Surrogate-model predictions

surrogate HSE06 predicts that the nearest-neighbour configuration of the La-on-Mg substitution and the Hf-on-Mg substitution in periclase (MgO) has a binding energy of the complex formed via Hf_Mg(0) + La_Mg(+1) + e⁻ → Hf_Mg–La_Mg(0) of 0.66 eV.
surrogate HSE06 predicts that an extra Fe atom between lattice sites immediately neighbouring a single C interstitial in C (space group Fd-3m) has a binding energy of the pair in charge state +1 of 3.42 eV.